At the ML-HSE06 level, amorphous Ge–As–Sb–Te–Se (5 at.% Ge, 33 at.% As, 8 at.% Sb, 16 at.% Te and 38 at.% Se) (remark: a learned potential made the glass) shows an estimated gap without tail states of 1.83 eV. At the ML-r2SCAN+D3 level, amorphous As–Te–Se (51 at.% As, 12 at.% Te and 37 at.% Se) (remark: a learned potential made the glass) shows an estimated gap without tail states of 1.43 eV. At the ML-r2SCAN level, amorphous La0.51Si0.36Mg0.13Ox (remark: a learned potential made the glass) shows an estimated gap with tail states of 4.40 eV. At the ML-r2SCAN level, amorphous Si-Sc-O-N (cation ratio Si:Sc = 76:24, N/(N+O) = 0.38) (remark: a learned potential made the glass) shows an estimated gap with tail states of 3.12 eV.